Estimates, from a fitted model

For each compound: ML-estimated band gap energy [eV]; ML-estimated polycrystalline bulk modulus [GPa]; ML-estimated thermal conductivity [W/(m K)]
BN0.99S0.01: 5.95, 286, 314
Rb1.6K2.4SnBr6: 3.34, 11.5, 0.392
ErNa3Se3: 2.67, 33.1, 1.66
Ag0.05Li0.95Br: 6.20, 25.7, 1.13
Na3MoBrO4: 4.46, 32.8, 1.65
Pbca CMgO5P: 7.35, 71, 3.31
ISbSn: 1.05, 26.9, 1.87
Mg1.7Cd0.3Ge: 0.53, 54, 3.45